Values estimated by a neural network for possibly hypothetical materials (not simulated directly):

[ML-r2SCAN+rVV10] C (P63/mmc), dilute Cu solute: impurity solution energy relative to its pure element = 6.87 eV
[ML-r2SCAN+rVV10] PbInClF₂ (P2₁/m), (1 0 3̄) surface, from the bulk band edges: ionization potential = 5.64 eV
[ML-PBEsol+SOC] Pt₅SiGe (P4/mmm): intrinsic resistivity at 300 K = 21.8 uOhm cm
[ML-DFT (r2SCAN)] SrAg₂Si (P6₃/mmc): shear modulus of elasticity = 25.2 GPa
[ML-r2SCAN+rVV10 with HSE06 band edges] tetragonal CuAlS₂(101)/monoclinic B₄C(010) junction: valence band discontinuity ΔE_v (positive if higher in the film) = 0.29 eV
[ML-DFT (r2SCAN)] CsLuScB₃Mo₂O₁₄ (P1̄), (0 0 1) surface, from the bulk band edges: ionization potential = 6.43 eV
[ML-DFT (r2SCAN)] Ca₂MnNi₄Si₃ (P4̄m2): unscreened plasma frequency = 3.04 eV
[ML-r2SCAN+rVV10] fcc Pd(111)/orthorhombic Ag₃PS₄(100) (remark: this method failed a lab check): work per unit area to separate the interface into two free surfaces = 1.74 J/m²
[an ML model of the study of a defect (r2SCAN+rVV10, against HSE06's band edges, with one trapped carrier's self-interaction removed)] Al₂GeTe (I4̄2d), tin replacing aluminum (remark: further charges may be stable): defect formation energy at mid-gap under the most favorable growth conditions = 0.93 eV
[ML-DFT (r2SCAN)] SrCa₄Ag₂ (P4₂/mnm), (3 0 1) surface: work function Φ = 2.78 eV
[ML-r2SCAN+rVV10] amorphous Ge₅₈Si₁₃Te₂₉ (at.%) (remark: a learned potential made the glass): energy of formation = 0.12 eV per atom
[ML-r2SCAN+rVV10] NiC₄N₂H₈O₄ in bilayer form (remark: this method failed a lab check): energy per unit area required to separate the layers = 0.549 J/m²
[ML-DFT (r2SCAN)] crystalline Mo₃HfC₄/HfO₂ (remark: a learned potential made the glass; this method failed a lab check): effective gate work function φ_m,eff = 4.25 eV
[ML-DFT (r2SCAN)] calcium hexaaluminate (CaAl₁₂O₁₉) (P6₃mc): m_h* = 2.73 m_0
[ML-r2SCAN+rVV10 with HSE06 band edges] tetragonal Hf₃Te₂(001) on top of β-PbF₂(111) (remark: this method failed a lab check): n-type Schottky barrier = 2.19 eV
[ML-DFT (r2SCAN)] Ti₄BiAsTe₂ (Pbam): heat of formation = -0.77 eV per atom
[ML-DFT (r2SCAN)] Y₅Ti₄MnInRu₅ (P3̄m1), (112̄0) surface: CO adsorption energy (r2SCAN) = -2.82 eV
[ML-DFT (r2SCAN)] CsSr₃MgScH₁₂ (R3̄): predicted E_gap = 2.98 eV
[ML-r2SCAN+rVV10] Li₂SrI₄ (C2/m): CBM effective mass = 0.62 m_0
[ML-r2SCAN+rVV10 with HSE06 band edges] cubic CdSe(110)/TiO₂(100) [P4₂/mnm] junction: valence band discontinuity ΔE_v (positive if higher in the film) = 2.05 eV
[ML-r2SCAN with HSE06 band edges] Hf₂Ga/H-terminated diamond(111) interface (remark: this method failed a lab check): n-type Schottky barrier = 4.79 eV
[ML-r2SCAN+rVV10] C₇H₁₀Br₂O (P4mm): m_h* = 5.2 m_0
[ML-DFT (r2SCAN)] Ca₂Au₃Zn₆ (P6̄2m), neutral gold vacancy, Au-rich: ΔE_f = 1.36 eV
[ML-hybrid DFT (HSE06)] TaBS₃ (P2₁/c) (remark: without LO-TO splitting): top zone-centre optical mode = 886 cm⁻¹